Machine-learning estimates (not calculations)

We ran ML-r2SCAN on the ruthenium aluminide/InGaP2(001) contact and found that its interfacial energy σ is 0.6 J/m^2.